Every entry in this file is a machine-learned estimate of what the listed functional would return, not a calculated or measured result. Some random noise has been added.

If you need the pair binding energy for neutral pair from neutral constituents (energy released on pairing) for an iron–barium defect pair (Fe_Sn–Ba_Sn) in rutile SnO₂ (P4₂/mnm), estimated HSE gives 1.54 eV.
For a system consisting of the Cu_Ge–As_Ge pair in zinc-blende Si0.5Ge0.5 (an ordered alloy), the estimated HSE association energy for neutral defects (isolated defects minus complex) is about 0.96 eV.
If estimated r²SCAN is used for a film of Co(0001) on Ta2O5(100) (B-type pentoxide structure) with B at a dose of 1.2e15 cm^-2 at the interface (remark: not checked against measurements), the resulting relaxed work of separation (impurity left on the energetically preferred surface) is 0.97 J/m^2.
The estimated r2SCAN+rVV10 value of the separation energy per unit area (after relaxation, impurity kept on the side that minimizes the energy) for an interface holding 5.2e14 C atoms per square centimetre between Sn(100) and CeO2(111) (fluorite structure) (remark: this method failed a lab check: a work of adhesion's change between two substrates) is about 0.6 J/m^2.
According to estimated HSE, the association energy (neutral defects, > 0 is attractive) for the Nb_{i}–Zr_{i} pair in 2H-tungsten(IV) sulfide equals 0.96 eV.
Property: pair binding energy (neutral defects, isolated defects minus complex); system: interstitial Ag next to interstitial Ag in C (Fd-3m); estimated HSE value: about 2.6 eV.
Turning to NbO(110) (niobium monoxide structure) coated with Sn(100), with 6.0e14 Cr atoms per square centimetre at the boundary (remark: this method has passed no lab check, and failed one on pairs that react), the estimated r2SCAN+rVV10 work of separation amounts to 2.9 J/m^2.
In the case of a B–Ni defect pair (B_{Hf}–Niᵢ) in monoclinic HfO₂ (P2₁/c), the pair binding energy (neutral pair from neutral constituents, positive if bound) from estimated HSE is 5.3 eV.
